Within ML-r²SCAN+rVV10, Sb(0001) on Ru-ended RuSi(111) (caesium chloride structure) (remark: this method failed a lab check) is found to have a W_sep of 1.37 J m-2. Within ML-r²SCAN+rVV10, Tl(0001) on BiOCl(001) (matlockite structure) (remark: this method failed a lab check) is found to have a W_sep of 0.32 J m-2. Within ML-r²SCAN+rVV10, Cd(0001) on SiO2(101) (α-cristobalite structure) (remark: this method failed a lab check) is found to have a W_sep of 0.25 J m-2. a Pt(001) coating on ZrC(001) was studied in ML-r²SCAN+rVV10 (remark: this method failed a lab check), where its W_sep equals 3.69 J m-2. Within ML-r²SCAN+rVV10, Re(0001) on Al-ended AlB2(10−14) (aluminium diboride structure) (remark: this method failed a lab check) is found to have a W_sep of 3.76 J m-2. Within ML-r²SCAN+rVV10, a Cu(111) coating on CaZrO3(001) (remark: this method failed a lab check) is found to have a W_sep of 1.10 J m-2. Sb(0001) on Sn-ended SrSnO3(010) (orthorhombic perovskite structure) was studied in ML-r²SCAN+rVV10 (remark: this method failed a lab check), where its W_sep equals 0.61 J m-2. a Sn(100) coating on Pt2Si(100) was studied in ML-r²SCAN+rVV10 (remark: this method failed a lab check), where its W_sep equals 2.05 J m-2. a Rh(001) coating on GaPO4(01−12) was studied in ML-r²SCAN+rVV10 (remark: this method failed a lab check), where its W_sep equals 1.20 J m-2. a Sr(001) coating on AlN(10−10) was studied in ML-r²SCAN+rVV10 (remark: this method failed a lab check), where its W_sep equals 1.36 J m-2. a Co(0001) coating on Pt2Si(112) was studied in ML-r²SCAN+rVV10 (remark: this method failed a lab check), where its W_sep equals 3.60 J m-2. Within ML-r²SCAN+rVV10, an Ir(111) coating on Sr-ended SrHfO3(010) (remark: this method failed a lab check) is found to have a W_sep of 1.01 J m-2. Within ML-r²SCAN+rVV10, a Cu3Au(111) coating on rutile-type GeO2(101) (remark: this method failed a lab check) is found to have a W_sep of 1.30 J m-2. a Ni(111) coating on CdF2(110) was studied in ML-r²SCAN+rVV10 (remark: this method failed a lab check), where its W_sep equals 1.24 J m-2. Within ML-r²SCAN+rVV10, a Cu3Au(111) coating on LiCl(001) (remark: this method failed a lab check) is found to have a W_sep of 0.39 J m-2. an Ir(001) coating on NbN(110) was studied in ML-r²SCAN+rVV10 (remark: this method failed a lab check), where its W_sep equals 4.62 J m-2. a Sc(0001) coating on Zr-ended ZrB2(0001) was studied in ML-r²SCAN+rVV10 (remark: this method failed a lab check), where its W_sep equals 3.34 J m-2. Hf(0001) on ReB2(11−20) (rhenium diboride structure) was studied in ML-r²SCAN+rVV10 (remark: this method failed a lab check), where its W_sep equals 5.54 J m-2. Within ML-r²SCAN+rVV10, an Al(111) coating on VB(111) (remark: this method failed a lab check) is found to have a W_sep of 3.33 J m-2. Within ML-r²SCAN+rVV10, a Cu(111) coating on PbF2(111) (remark: this method failed a lab check) is found to have a W_sep of 0.65 J m-2. Within ML-r²SCAN+rVV10, Ag(111) on Al2SiO5(101) (andalusite structure) (remark: this method failed a lab check) is found to have a W_sep of 0.55 J m-2. a Pt(001) coating on Na2O(111) was studied in ML-r²SCAN+rVV10 (remark: this method failed a lab check), where its W_sep equals 0.92 J m-2. CoAl(110) on YF3(001) (β-YF3 structure) was studied in ML-r²SCAN+rVV10 (remark: this method failed a lab check), where its W_sep equals 0.69 J m-2. Within ML-r²SCAN+rVV10, a Co(0001) coating on HfC(001) (remark: this method failed a lab check) is found to have a W_sep of 3.04 J m-2. Within ML-r²SCAN+rVV10, a Pd(111) coating on NaTaO3(010) (remark: this method failed a lab check) is found to have a W_sep of 0.74 J m-2. RuAl(110) on MgTiO3(0001) (ilmenite structure) was studied in ML-r²SCAN+rVV10 (remark: this method failed a lab check), where its W_sep equals 0.95 J m-2. a Sn(100) coating on ZnO(10−10) was studied in ML-r²SCAN+rVV10 (remark: this method failed a lab check), where its W_sep equals 0.94 J m-2. a Pd(111) coating on Nb2C(0001) was studied in ML-r²SCAN+rVV10 (remark: this method failed a lab check), where its W_sep equals 5.41 J m-2. Within ML-r²SCAN+rVV10, a Tl(0001) coating on B-ended ScB2(0001) (remark: this method failed a lab check) is found to have a W_sep of 2.05 J m-2. Within ML-r²SCAN+rVV10, a Nb(110) coating on MoN(10−11) (remark: this method failed a lab check) is found to have a W_sep of 4.58 J m-2. RuAl(110) on SrMoO4(112) (scheelite structure) was studied in ML-r²SCAN+rVV10 (remark: this method failed a lab check), where its W_sep equals 0.89 J m-2. a Ru(0001) coating on Sc-ended ScB2(11−21) was studied in ML-r²SCAN+rVV10 (remark: this method failed a lab check), where its W_sep equals 3.25 J m-2.